Surrogate-model predictions for known or invented materials (not first-principles results)

- LaBiSbI3 (space group C2/m): ML-r²SCAN+rVV10 energy of formation -1.04 eV per atom
- MgZn2BeTe4 (space group Pc), point defect I_Te: an ML model of the study of a defect (r²SCAN, against HSE06's band edges, with one trapped carrier's self-interaction removed) (remark: further charges may be stable) defect's formation energy in mid-gap, under the growth that favours it 0.95 eV